Estimated by a model fitted to DFT

- zinc-blende GaAs [F-43m], Li on Ga's site next to Sn on Ga's site: ML-DFT-HSE06 binding energy (positive if they attract) (Li_Ga(-1) + Sn_Ga(+1) → Li_Ga–Sn_Ga(0)) 0.38 eV
- α-alumina, Ca-Fe pair (Ca_Al–Feᵢ): estimated DFT-HSE06 binding energy (positive if they attract) (Ca_Al(-1) + Fe_i(0) → Ca_Al–Fe_i(-1)) 0.33 eV